Calculated results with some random noise added

- ferroelectric orthorhombic HfO2, C on O's site: approximate HSE06 transition level above valence band (+2/+1) 3.07 eV
- α-Al2O3, first-neighbour pair formed by Ga substituting for Al and substitutional Hf on the Al site: approximate HSE06 binding energy in the neutral charge state -0.03 eV
- 4H-SiC, Sc in place of one Si atom paired with Si at a C site: approximate HSE06 binding energy in the neutral charge state 0.74 eV
- LaAlO3, K on interstitial sites in charge state +1, rhombohedral: approximate r2SCAN migration enthalpy (in all three dimensions) 0.99 eV
- crystalline InGaZnO4, with Ga and Zn ordered in rows, nearest-neighbor pair of substitutional N on the O sublattice and a N_O substitution: approximate HSE06 (remark: N_O–N_O(+3) may not be converged; the host may rearrange around N_O(+3); N_O(+3) may not be converged) binding energy (positive if they attract) (N_O(0) + N_O(+3) → N_O–N_O(+3)) 2.81 eV
- β-Ga2O3, nearest-neighbor pair of the O vacancy and an In_Ga substitution: approximate HSE06 pair binding energy (In_Ga(0) + v_O(+2) → In_Ga–v_O(+2)) 0.32 eV
- silicon, Pt_Si substitution next to a C atom at an interstitial site: approximate HSE06 (remark: Pt_Si–C_i(0) can rearrange into a lower defect; the host may rearrange around Pt_Si–C_i(0); Pt_Si–C_i can rearrange into a lower defect) E(0/-1) − E_VBM 0.42 eV
- low quartz (SiO2), substitutional sulfur on the oxygen sublattice next to an O_i interstitial: approximate HSE06 transition level above valence band (+1/0) 2.13 eV
- wurtzite ZnO, Na substituting for Zn beside Li at a Zn site: approximate HSE06 (remark: a level of Li_Zn(0) may be missing; Li_Zn probably holds its hole too weakly here; a level of Na_Zn may be missing) stabilization energy of the pair in Li_Zn(0) + Na_Zn(-1) → Li_Zn–Na_Zn(-1) 0.29 eV
- zinc-blende CdTe, P_Te-V_Cd pair: approximate HSE06 (remark: the host may rearrange around P_Te–v_Cd(+1); the host may rearrange around P_Te–v_Cd(-1); P_Te–v_Cd can rearrange into a lower defect) ε(+1/-1) above the valence band maximum 0.23 eV
- HfZrO4 [Pc], complex of La on the Hf site and Y replacing a Hf atom, an ordered alloy: approximate HSE06 (remark: the host may rearrange around La_Hf–Y_Hf(+1); the host may rearrange around La_Hf(+1)) charge-conserving binding energy for La_Hf(+1) + Y_Hf(0) → La_Hf–Y_Hf(+1) 1.21 eV
- wurtzite BeO [P63mc], single O vacancy with the V_O defect as its nearest neighbour: approximate HSE06 pair binding energy for a Fermi level at mid-gap 0 eV
- ZnSe [F-43m], Ru(i) in the +2 charge state, zinc-blende: approximate HSE06 (remark: The program warned of excitonic_instability at the lowest form or on the highest hop, so an electronic state may not be the lowest; At the highest saddle the closed shell isn't the lowest electronic state; If the spin changes on the way, to 2 unpaired electrons, the barrier in r2SCAN in the smaller cell could be as low as 1.50 eV; If the spin changes on the way, to 4 unpaired electrons, the barrier in r2SCAN could be as low as 1.34 eV) diffusion barrier (in all three dimensions) 2.51 eV
- SiGe [F-43m], La interstitial, q = +3, ordered zinc-blende: approximate r2SCAN (remark: In r2SCAN, at the highest saddle, a mostly empty level lies below the host's valence edge, so the defect may not quite hold this charge there; At the highest saddle the closed shell isn't the lowest electronic state) kinetic barrier to long-range diffusion (in all three dimensions) 1.29 eV
- GaSb, interstitially diffusing Mn in charge state +2, zinc-blende, unpaired electrons: 5: approximate r2SCAN kinetic barrier to long-range diffusion (in all three dimensions) 0.12 eV
- diamond-cubic Ge [Fd-3m], C on Ge's site next to N on Ge's site: approximate HSE06 E_B (neutral) 0.02 eV
- La2O3, Pd atom at an interstitial site with charge +2, hexagonal: approximate HSE06 long-range migration barrier (within the (0 0 1) plane) 1.36 eV
- CaF2, C interstitial in the -2 charge state, fluorite-type, unpaired electrons: 2: approximate r2SCAN (remark: In r2SCAN a form with the displaced host atom further from the guest, or the host further rearranged, lies up to 0.3 eV below the lowest compact form) diffusion barrier (within the (1 1 1) plane) 0.15 eV
- 2H-MoS2 [P63/mmc], Cl_S-O_S pair: approximate HSE06 binding energy when E_F lies at the conduction band's bottom -0.02 eV
- h-BN [P63/mmc], C atom occupying a B site paired with a C atom occupying a N site: approximate HSE06 energy lowering upon pairing, C_B(+1) + C_N(-1) → C_B–C_N(0) 2.8 eV
- monoclinic ZrO2 [P21/c], complex of Ta occupying one Zr site and La at a site normally held by Zr at nearest-neighbour separation: approximate HSE06 (remark: the host may rearrange around La_Zr–Ta_Zr(+2); the host may rearrange around La_Zr(+2)) binding energy evaluated at the host's own trapped hole's level -0.12 eV
- wurtzite GaN [P63mc], Be_Ga-V_Ga pair: approximate HSE06 (remark: Be_Ga–v_Ga(+1) can rearrange into a lower defect; the host may rearrange around Be_Ga–v_Ga(+1); Be_Ga–v_Ga(0) can rearrange into a lower defect; Be_Ga–v_Ga can rearrange into a lower defect) ε(+1/0) − E_V 0.21 eV
- zinc-blende GaP, S_P substitution paired with a H_i interstitial: approximate HSE06 complex binding energy with E_F at mid-gap 0.55 eV
- bixbyite In2O3, F on O's site next to Ge on In's site: approximate HSE06 energy released by the reaction F_O(+1) + Ge_In(+1) → F_O–Ge_In(+2) 0.06 eV